orthorhombic ZnSb (space group Pbca, No. 61), O-for-Sb substitution
functional: ML-r2SCAN with HSE06 band edges
remark: further charges may be stable
(0/-) level relative to the valence band maximum: 0.03 eV

hexagonal C (space group P6₃/mmc, No. 194), dilute Cu dopant
functional: ML-r2SCAN+rVV10
solution energy E_sol (elemental solute reference): 6.87 eV

Ba₂ZrS₄ (001) on a Rb₂Te (110) substrate
functional: ML-r2SCAN+rVV10 with HSE06 band edges
valence band offset E_v(Ba₂ZrS₄) − E_v(Rb₂Te): -0.36 eV

V3Sn on GaN(0001)
functional: ML-r2SCAN
interfacial energy σ: 0.75 J m-2

amorphous Pb₁₅.₃Lu₁₀.₉Zr₁₀.₅Hf₃.₆O₅₉.₈
functional: ML-r2SCAN+rVV10
remark: a learned potential made the glass
formation energy per atom: -2.93 eV/atom

AuAl₂ (111) contact to monolayer α-In₂Se₃ (octahedral In down)
functional: ML-r2SCAN+rVV10
unrelaxed work of separation W_sep: 1.39 J m-2

tetragonal MnPt₅Cu₂ (space group I4/mmm, No. 139), (112) facet
functional: ML-RPBE
adsorption energy of atomic nitrogen at the GGA-RPBE level: 0.47 eV

tetragonal AgAlTe₂ (space group P-4m2, No. 115)
functional: ML-G0W0 with spin-orbit coupling
estimated band-gap energy: 1.59 eV

HgCdSe (Hg content 37.5%)/CdS₀.₂₅Se₀.₆₈₇₅Te₀.₀₆₂₅ heterojunction (substrate: InP(001))
functional: ML-HSE06 + spin-orbit coupling
remark: this method failed a lab check
valence band offset E_v(Hg₀.₃₇₅Cd₀.₆₂₅Se) − E_v(CdS₀.₂₅Se₀.₆₈₇₅Te₀.₀₆₂₅): 0.21 eV

BaSnO₃/LaScO₃ heterojunction (substrate: Sr₀.₅Pb₀.₅SnO₃(001))
functional: an ML model of a dielectric-dependent hybrid + spin-orbit coupling
remark: this method failed a lab check
valence band offset E_v(BaSnO₃) − E_v(LaScO₃): -0.59 eV

amorphous Zr–Y–Si–O–N (17.3 at.% Zr, 16.5 at.% Y, 3.8 at.% Si, 53.7 at.% O and 8.7 at.% N)
functional: ML-r2SCAN
remark: a learned potential made the glass
static dielectric constant ε_0: 20.7

amorphous Si–Zr–Al–O–N (25.3 at.% Si, 8.8 at.% Zr, 8 at.% Al, 13.3 at.% O and 44.6 at.% N)
functional: ML-r2SCAN+rVV10
remark: a learned potential made the glass
ρ: 3.64 g/cm^3

monoclinic Li₂Cu(CO₃)₂ (space group P2₁/c, No. 14)
functional: ML-r2SCAN+rVV10
shear modulus of elasticity: 28.1 GPa

tetragonal Cu₃NiS₂ (space group P-4m2, No. 115)
functional: ML-r2SCAN
bulk resistivity at room temperature: 45.2 μΩ-cm

NiTe₂ contact to monolayer PtSe₂
functional: ML-r2SCAN+rVV10
unrelaxed work of separation W_sep: 0.32 J m-2

RuAl (110) contact to monolayer SnS₂
functional: ML-r2SCAN+rVV10
unrelaxed work of separation W_sep: 5.86 J m-2